Estimates, from a fitted model

# ML-estimated band gap [eV]; ML-estimated Debye temperature [kelvins]; ML-estimated ion-clamped dielectric constant
Co2.55Fe0.45S4: 0.20, 428, 15.0
KCu2Nb0.95Rb0.05S4: 2.4, 238, 4.94
NaCuHgSnO4: 1.7, 281, 4.66
Ag2CaGeS4: 1.9, 215, 6.1
RbNd6YCdSe12: 1.9, 219, 7.1
CsH2I3O9: 4.1, 208, 3.47
Co(CAs)2: 1.3, 324, 9.9
ZnH2S2: 4.3, 271, 3.62
K3TmGe2O7: 5.0, 359, 2.78
KTmP2S7: 2.9, 224, 4.76
P-3m1 Mg2Ga2Se3S2: 2.6, 256, 5.8
SiPbS3: 2.6, 214, 6.6
Er2GeS5: 2.3, 288, 6.6
B5NaO9Sr: 4.9, 458, 2.49
Pnma Lu2FeSO6: 2.5, 357, 3.61
Rb3Ta2Se11As: 1.5, 151, 5.9
Gd2CrFe0.8Co0.2O6: 1.9, 470, 5.2
Sr2MgTeO6: 4.3, 507, 3.41
Rb2PbBr6: 2.2, 117, 3.65
Cr0.05Ga0.95N: 2.9, 611, 5.2
Al2Ag2Bi2Se3Br8: 1.9, 136, 5.4
Rb2Sn(PSe3)2: 2.0, 146, 5.8
Sr4Sb6Se13: 1.1, 190, 10.8
HfRb4S4: 3.3, 158, 3.31
C2/m Cs2TeS4: 2.2, 144, 4.76
Al0.88Ga0.12P0.56Sb0.44: 1.6, 370, 9.0
P-3m1 SmMgP2Ag: 1.0, 317, 11.4
K6Ta2.68V1.32Te22: 0.75, 136, 9.2
Cccm BaIn2Se2S2: 2.9, 197, 5.3
GaAs0.84Sb0.16: 1.0, 325, 11.8
Zn0.18Cd2.82P2: 0.77, 227, 12.8
AgCuSe3Sr: 0.77, 193, 8.6